CuAlTe2(001) covered by Zr2InN(0001), coincidence cell 3 by ML-r2SCAN+rVV10 (remark: this method failed a lab check) -> work of separation 2.53 J/m²
TiTaF7 (I4/mmm) by ML-r2SCAN+U and HSE06 -> electronic permittivity 2.39